These calculated values have been blurred a little, so none is exact

Formula  Symmetry  System  Theory  Remark  (2+/+) thermodynamic transition level below the conduction band edge [eV]
4H-SiC  P63mc  Cl on C's site next to Ga on Si's site  approximate HSE06  -  0.52
polar orthorhombic hafnium oxide  Pca2_1, no. 29  Sr_Hf  approximate HSE06  the host may rearrange around Sr_Hf(+2); the host may rearrange around Sr_Hf(+1)  5.19